ML estimates (not calculations)

Formula  Theory  Remark  Static dielectric constant
non-crystalline silicon lanthanum boron oxide (Si0.79La0.14B0.07O1.895)  ML-r2SCAN  a learned potential made the glass  5.92